Values estimated by a neural network for possibly hypothetical materials.

[ML-r²SCAN] tetragonal Ta7FeSi2 (No. 140) (remark: without LO-TO splitting): highest zone-center phonon frequency = 409 cm-1